These calculated values have been blurred a little, so none is exact

[approximate hybrid DFT (HSE06)] wurtzite AlN (space group P63mc), Be on Al's site next to Li on Al's site: transition level above valence band (-1/-2) = 1.74 eV
[approximate hybrid DFT (HSE06)] 2H-WS2 (space group P63/mmc), Cl_{S}-Re_{W} (remark: at or just beyond a band edge in HSE06): transition level above valence band (+2/+1) = -0.05 eV
[approximate hybrid DFT (HSE06)] alpha-Al2O3 (space group R-3c), C on O's site next to Cl on O's site (remark: C_O–Cl_O(-1) has rearranged away from the named sites): transition level above valence band (0/-1) = 4.49 eV
[approximate hybrid DFT (HSE06)] monoclinic HfO2, N_{O}-Si_{Hf} (remark: some electrons of N_O–Si_Hf(-2) may be the host's own; some electrons of N_O–Si_Hf(-3) may be the host's own): transition level above valence band (-2/-3) = 5.08 eV
[approximate hybrid DFT (HSE06)] hafnon (HfSiO4), N_{O}-V_{O}: transition level above valence band (+3/+2) = 0.96 eV
[approximate hybrid DFT (HSE06)] 4H-SiC (space group P63mc), F on C's site next to interstitial O: transition level above valence band (+1/0) = 2.91 eV
[approximate hybrid DFT (HSE06)] HfZrO4 (space group Pc), Ta on Hf's site next to Y on Hf's site, an ordered alloy: transition level above valence band (+1/0) = 0.19 eV
[approximate hybrid DFT (HSE06)] beta-Ga2O3, Zr_{Ga}-V_{Ga} (remark: Zr_Ga–v_Ga(+2) can rearrange into a lower defect; the host may rearrange around Zr_Ga–v_Ga(+2); the host may rearrange around Zr_Ga–v_Ga(+1); Zr_Ga–v_Ga can rearrange into a lower defect): transition level above valence band (+2/+1) = 0.66 eV
[approximate hybrid DFT (HSE06)] monoclinic ZrO2 (space group P21/c), Nb on Zr's site next to Y on Zr's site: transition level above valence band (+1/0) = 0.04 eV
[approximate hybrid DFT (HSE06)] GaN, Al_{Ga}-V_{N}: transition level above valence band (+3/+1) = 0.78 eV
[approximate hybrid DFT (HSE06)] 2H-MoS2, C_{S}-C_{S}: transition level above valence band (-1/-2) = 0.88 eV
[approximate hybrid DFT (HSE06)] C (space group Fd-3m), Ge_{C}-Sn_{C} (remark: Ge_C–Sn_C(+2) may not be converged; Ge_C–Sn_C(+1) may not be converged): transition level above valence band (+2/+1) = 0.85 eV
[approximate hybrid DFT (HSE06)] beta-Si3N4, B_{Si}-C_{N}: transition level above valence band (+1/0) = 1.57 eV
[approximate hybrid DFT (HSE06)] 2H-WSe2, Nb_{W}-P_{Se}: transition level above valence band (-1/-2) = 0.23 eV
[approximate hybrid DFT (HSE06)] Si, Au_{Si}-N_{Si}: transition level above valence band (+1/0) = 0.07 eV
[approximate hybrid DFT (HSE06)] CuAu-type GaInAs2, V_{In} center, ordered alloy structure (remark: v_In can rearrange into a lower defect): transition level above valence band (0/-1) = -0.65 eV
[approximate hybrid DFT (HSE06)] bixbyite Y2O3, Ge_{Y}-N_{O}: transition level above valence band (+4/+3) = 1.63 eV
[approximate hybrid DFT (HSE06)] bromellite (BeO), B_{Be}-V_{Be}: transition level above valence band (+1/0) = 1.22 eV
[approximate hybrid DFT (HSE06)] MgO, Li_{Mg}-V_{Mg} (remark: the host may rearrange around Li_Mg–v_Mg(+1)): transition level above valence band (+1/0) = 0.42 eV
[approximate hybrid DFT (HSE06)] h-BN (space group P63/mmc), C_{B}-C_{B}: transition level above valence band (+1/0) = 4.55 eV
[approximate hybrid DFT (HSE06)] bixbyite In2O3 (space group Ia-3), Mg on In's site next to Zn on In's site: transition level above valence band (0/-2) = 1.63 eV
[approximate hybrid DFT (HSE06)] zinc-blende ZnS (space group F-43m), Cl on S's site next to a vacancy of S: transition level above valence band (+3/+1) = 1.12 eV
[approximate hybrid DFT (HSE06)] hexagonal La2O3 (space group P-3m1), N_{O}-H_{i}: transition level above valence band (0/-2) = 3.94 eV
[approximate hybrid DFT (HSE06)] alpha-quartz SiO2 (space group P3221), B_{Si}-Ge_{Si} (remark: the host may rearrange around B_Si–Ge_Si(-3); some electrons of B_Si–Ge_Si(-3) may be the host's own; B_Si–Ge_Si(-3) may not be converged): transition level above valence band (-1/-3) = 7.4 eV